ML-r2SCAN+rVV10 gives CH4NaO7P2Sm (space group P2_1/c, monoclinic) a shear sound velocity of 3.02 km s⁻¹. ML-r²SCAN predicts that MoAlB4 (space group Immm, orthorhombic) has a shear sound velocity of 5.70 km s⁻¹. ML-r²SCAN gives ZnCu2Pd3Pt3 (space group P4/mmm) a shear sound velocity of 2.04 km s⁻¹. ML-r²SCAN predicts that Ti2Pd2Ag2InAl (space group P-4m2) has a shear sound velocity of 2.04 km s⁻¹. ML-r²SCAN gives V3Zn2 (space group I4/mmm, tetragonal) a shear sound velocity of 2.96 km s⁻¹. ML-r2SCAN+rVV10 predicts that BaPdAg (space group P-6m2) has a shear sound velocity of 1.57 km s⁻¹. ML-r²SCAN predicts that Rh2AuTi3 (space group P4/mmm) has a shear sound velocity of 2.55 km s⁻¹. ML-r²SCAN predicts that V3Nb3Sb2 (space group Pmm2) has a shear sound velocity of 3.23 km s⁻¹. ML-r2SCAN+rVV10 gives Cs2IrHfCl5 (space group Cmcm, orthorhombic) a shear sound velocity of 1.47 km s⁻¹. ML-r²SCAN predicts that HfZrGa2 (space group I41md) has a shear sound velocity of 3.01 km s⁻¹. ML-r²SCAN predicts that Sr4CaYBe4Ga2O14 (space group C2) has a shear sound velocity of 3.71 km s⁻¹. ML-r²SCAN gives K4Rb2Ba3Cr6O24 (space group P2, monoclinic) a shear sound velocity of 2.13 km s⁻¹. ML-r2SCAN+rVV10 gives Sr6As3P (space group P2_1/c, monoclinic) a shear sound velocity of 1.90 km s⁻¹. ML-r²SCAN gives HfZrAs (space group P-3m1) a shear sound velocity of 2.48 km s⁻¹. ML-r²SCAN predicts that LaPtCuSi2 (space group I-4m2) has a shear sound velocity of 2.79 km s⁻¹. ML-r²SCAN gives V4Mo3Al (space group R3m) a shear sound velocity of 3.26 km s⁻¹. ML-r2SCAN+rVV10 gives MnInTiTe3 (space group P2_1/m, monoclinic) a shear sound velocity of 1.62 km s⁻¹. ML-r²SCAN gives CaCu (space group Pnma, orthorhombic) a shear sound velocity of 2.33 km s⁻¹. ML-r²SCAN gives La2Pd2Sb (space group Immm, orthorhombic) a shear sound velocity of 1.67 km s⁻¹. ML-r²SCAN gives SnNb4O11 (space group R32, rhombohedral) a shear sound velocity of 2.93 km s⁻¹. ML-r²SCAN predicts that Hf4Ta5Ti3Co4Ni3 (space group P3m1, trigonal) has a shear sound velocity of 2.42 km s⁻¹. ML-r²SCAN gives LaHf3Zr2AsC2Se3 (space group P3m1, trigonal) a shear sound velocity of 3.09 km s⁻¹. ML-r2SCAN+rVV10 gives Ba2ScAsSe5 (space group Pnma) a shear sound velocity of 2.06 km s⁻¹. ML-r2SCAN+U predicts that Pb3TiMo2O9 (space group C2, monoclinic) has a shear sound velocity of 2.58 km s⁻¹. ML-r²SCAN predicts that Tc5Mo4Ru (space group P4/mmm) has a shear sound velocity of 3.22 km s⁻¹. ML-r²SCAN gives SrNi2Ga3 (space group Cmcm, orthorhombic) a shear sound velocity of 2.65 km s⁻¹. ML-r2SCAN+rVV10 gives Se10H5FO3 (space group P-1) a shear sound velocity of 1.38 km s⁻¹. ML-r²SCAN gives UPSe (space group P4/nmm, tetragonal) a shear sound velocity of 2.40 km s⁻¹. ML-r²SCAN gives SrY3S4 (space group Cmmm, orthorhombic) a shear sound velocity of 3.35 km s⁻¹. ML-r2SCAN+U predicts that CsTa2Mn3(P2O7)2Cl (space group P2/c) has a shear sound velocity of 2.60 km s⁻¹. ML-r²SCAN gives Ta3Al3Ga10N18 (space group P-43m, cubic) a shear sound velocity of 4.00 km s⁻¹. ML-r²SCAN predicts that Y2MgSe4 spinel has a shear sound velocity of 2.19 km s⁻¹.